According to ML-r²SCAN on a learned potential's paths, vacancy-mediated potassium self-diffusion in CuK₆Ni in #189 (path: the easiest) has a migration barrier E_m of 0.16 eV.
According to ML-r²SCAN+rVV10 on a learned potential's paths, Tl migration by the vacancy mechanism in RbLiTlBi in R3m (charge: 3, path: the easiest) has a migration barrier E_m of 0.74 eV.
According to ML-r²SCAN on a learned potential's paths, diffusion of interstitial bismuth in Bi₃S₄Sn in #31 (ion charge: 1, path: the easiest) has a migration barrier E_m of 0.40 eV.
According to ML-r²SCAN on a learned potential's paths, diffusion of interstitial oxygen in Ca₂Cu₃O₅ in #65 (ion charge: -2, path: the easiest) has a migration barrier E_m of 1.32 eV.
According to ML-HSE06 on a learned potential's paths, vacancy-mediated gadolinium self-diffusion in GdO₄Zr in #1 (ion charge: 2, path: the easiest) has a migration barrier E_m of 2.87 eV.
According to ML-r²SCAN+rVV10 on a learned potential's paths, vacancy-mediated fluorine self-diffusion in CaCdF₆Hg in #1 (ion charge: -1, path: the easiest) has a migration barrier E_m of 0.32 eV.
At the ML-HSE06 on a learned potential's paths level, Sn migration by the vacancy mechanism in BiSn3Te4 in Pm-3m (charge: 2, path: the easiest) shows a migration barrier E_m of 1.07 eV.
According to ML-r²SCAN on a learned potential's paths, diffusion of interstitial palladium in Pd₃Sb₂Y₂ in #160 (path: the easiest) has a migration barrier E_m of 0.65 eV.
According to ML-HSE06 on a learned potential's paths, Ba migration by the vacancy mechanism in Ba2InAlO5 in P63/mmc (charge: 2, path: the easiest) has a migration barrier E_m of 1.61 eV.
According to ML-HSE06 on a learned potential's paths, P migration by the vacancy mechanism in Ru2AsP3 in Pm (charge: 2, path: the easiest) has a migration barrier E_m of 1.61 eV.
At the ML-r²SCAN on a learned potential's paths level, O migration by the vacancy mechanism in PbO2 in Pa-3 (path: the easiest) shows a migration barrier E_m of 0.55 eV.
According to ML-HSE06 on a learned potential's paths, vacancy-mediated gallium self-diffusion in Ga₂MnS₄ in #33 (ion charge: 2, path: the easiest) has a migration barrier E_m of 1.11 eV.
At the ML-HSE06 on a learned potential's paths level, vacancy-mediated lead self-diffusion in ordered PbZr₀.₅Ti₀.₅O₃ in #107 (ion charge: 2, path: the easiest) shows a migration barrier E_m of 2.63 eV.
According to ML-HSE06 on a learned potential's paths, Cd migration by the vacancy mechanism in CdV2O6 in C2/m (charge: 2, path: the easiest) has a migration barrier E_m of 0.89 eV.
According to ML-r²SCAN+rVV10 on a learned potential's paths, vacancy-mediated magnesium self-diffusion in ordered Mg₀.₅Zn₀.₅S in #115 (ion charge: 2, path: the easiest) has a migration barrier E_m of 0.88 eV.
According to ML-r²SCAN on a learned potential's paths, diffusion of interstitial palladium in Pd₂₀Sn₁₃ in #5 (path: the easiest) has a migration barrier E_m of 0.65 eV.
At the ML-r²SCAN on a learned potential's paths level, vacancy-mediated indium self-diffusion in C₂₂In₂₅Nb₂Zr₃ in #71 (path: the easiest) shows a migration barrier E_m of 0.88 eV.
According to ML-HSE06 on a learned potential's paths, vacancy-mediated indium self-diffusion in AsIn₂O₅ in #2 (ion charge: 3, path: the easiest) has a migration barrier E_m of 1.64 eV.
At the ML-r²SCAN on a learned potential's paths level, vacancy-mediated oxygen self-diffusion in Ba₂GaInO₅ in #194 (ion charge: -2, path: the easiest) shows a migration barrier E_m of 0.55 eV.
At the ML-r²SCAN on a learned potential's paths level, vacancy-mediated barium self-diffusion in Ba₃O₂₁Sr₃Te₃W₂ in #160 (ion charge: 2, path: the easiest) shows a migration barrier E_m of 1.70 eV.
According to ML-r²SCAN on a learned potential's paths, Ge migration by the interstitial mechanism in YMg5Ge in I4/mmm (path: the easiest) has a migration barrier E_m of 0.77 eV.
At the ML-HSE06 on a learned potential's paths level, Hf migration by the vacancy mechanism in SrHf2O5 in Amm2 (charge: 3, path: the easiest) shows a migration barrier E_m of 2.87 eV.
At the ML-HSE06 on a learned potential's paths level, vacancy-mediated beryllium self-diffusion in BeS₄Sr₃ in #121 (ion charge: 2, path: the easiest) shows a migration barrier E_m of 1.63 eV.
According to ML-HSE06 on a learned potential's paths, vacancy-mediated barium self-diffusion in BaO₆W₂ in #162 (ion charge: 2, path: the easiest) has a migration barrier E_m of 1.75 eV.